Wherever a method is named below, the value is a machine-learned estimate of what it would give, not a calculation or measurement. Some random noise has been added.

If you need the interfacial work of separation for the Be(0001)-on-YB2(10-11) (aluminium diboride structure) interface carrying 5.1e14 B atoms per square centimetre (remark: this method has passed no lab check, and failed one on pairs that react), surrogate r2SCAN+rVV10 gives about 2.37 J m-2.
The surrogate r2SCAN+rVV10 value of the work of separation after relaxation for TiN(001) in contact with RuSi(110) (caesium chloride structure) across an interface containing 6.5 atoms of Al per square nanometre (remark: this method has passed no lab check, and failed one on pairs that react) is 1.8 J m-2.
Density functional theory with surrogate r2SCAN+rVV10 puts the work of separation (relaxed separated slabs minus the joined interface, per unit area, with the impurity on its preferred side) for a layer of Sn(100) on a substrate of TiSi(210) (FeB structure) with 5.5 atoms of Cl per square nanometre sandwiched between them (remark: this method has passed no lab check, and failed one on pairs that react) at 0.4 J m-2.
If surrogate r²SCAN is used for the RuAl(110)/Sr-terminated SrHfO3(101) (orthorhombic perovskite structure) interface after the addition of 6.0 Si atoms per square nanometre (remark: not checked against measurements), the resulting relaxed work of separation is 1.61 J m-2.
The surrogate r2SCAN+rVV10 data give the work of separation (relaxed, with the impurity staying on whichever surface gives the lower energy) for Co(0001) in contact with LiF(001) (rock salt structure) across an interface containing 7.9 atoms of Si per square nanometre (remark: this method failed a lab check: a work of adhesion's change between two substrates) as about 0.41 J m-2.
In surrogate r2SCAN+rVV10, the relaxed adhesion energy (work per area to split the interface, minimized over which surface keeps the impurity) associated with Au(111) on CeO2(110) (fluorite structure) with O at an areal density of 2.4 nm^-2 trapped beneath the film (remark: this method failed a lab check: a work of adhesion's change between two substrates) is 1.1 J m-2.
When NbB(111) (CrB structure) covered first with 8.7e14 H atoms per square centimetre and then with Mo(110) (remark: not checked against measurements) is treated with surrogate r²SCAN, the work of adhesion (energy per area to part the interface into relaxed surfaces, leaving the impurity where the energy is lower) is 3.1 J m-2.
For an overlayer of Sn(100) on LaOBr(001) (matlockite structure) with 2.9e14 B atoms per square centimetre at the buried interface (remark: not checked against measurements), the surrogate r²SCAN relaxed film-substrate work of separation is 0.30 J m-2.
For the relaxed work of separation (cost per unit area of detaching the film, with the impurity on the more favourable face) for Cr(110) deposited over 6.6e14 P atoms per square centimetre on TaN(10-10) (tungsten carbide structure) (remark: not checked against measurements), the surrogate r²SCAN value is about 0.22 J m-2.
What does surrogate r²SCAN give for the work of separation (relaxed separated slabs minus the joined interface, per unit area, with the impurity on its preferred side) of Au(111) bonded to CoSi(110) (FeSi structure) with H impurities at 8.6e14 cm⁻² in between (remark: not checked against measurements)? 0.9 J m-2.
Based on surrogate r2SCAN+rVV10, the work of separation for the Ru(0001)/ZrC(110) (rock salt structure) junction incorporating H at a coverage of 2/3 ML (remark: this method has passed no lab check, and failed one on pairs that react) is estimated at 2.7 J m-2.
Next is an interface holding F at a dose of 6.2e14 cm^-2 between Ru(0001) and Ta2O5(100) (B-type pentoxide structure) (remark: this method failed a lab check: a work of adhesion's change between two substrates), where surrogate r2SCAN+rVV10 puts the interfacial work of separation at 1.4 J m-2.
Checked the surrogate r2SCAN+rVV10 relaxed adhesion energy (work per area to split the interface, minimized over which surface keeps the impurity) for Ni(111) bonded to LaOBr(001) (matlockite structure) with an amount of F equivalent to 0.13 ML in between (remark: this method failed a lab check: a work of adhesion's change between two substrates) and got 0.6 J m-2.
Q: What is the surrogate r2SCAN+rVV10 relaxed separation work for Pt3Sn(111) deposited over 1.2e15 atoms/cm² of Cl on MgF2(101) (rutile structure) (remark: this method failed a lab check: a work of adhesion's change between two substrates)? A: about 0.50 J m-2.
We consider the Re(0001)/YVO4(100) (zircon structure) interface with C at a dose of 1.3e15 cm^-2 (remark: not checked against measurements), for which the surrogate r²SCAN interfacial work of separation (both surfaces relaxed, impurity retained by the one that binds it more strongly) is 0.3 J m-2.
Q: What is the surrogate r2SCAN+rVV10 work of adhesion (energy per area to part the interface into relaxed surfaces, leaving the impurity where the energy is lower) for the TiN(001)/HfO2(100) (polar orthorhombic hafnia structure) interface with 1.3e15 atoms/cm² of O (remark: this method failed a lab check: a work of adhesion's change between two substrates)? A: 0.31 J m-2.
